A fitted model's guesses for real and hypothetical materials (not first-principles results)

ML-DFT-r2SCAN gives Y<sub>2</sub>SbSe in Pnma, orthorhombic a plasma energy ħω_p of 2.41 eV.
ML-DFT-r2SCAN gives Zr<sub>6</sub>TaAl<sub>4</sub>Ge<sub>4</sub> in I-4, tetragonal a plasma energy ħω_p of 2.25 eV.
ML-DFT-r2SCAN predicts that ZrNbMo<sub>5</sub>P<sub>7</sub> in I-4, tetragonal has a plasma energy ħω_p of 2.36 eV.
ML-DFT-r2SCAN predicts that AgIn<sub>2</sub> in I4<sub>1</sub>/amd, tetragonal has a plasma energy ħω_p of 7.69 eV.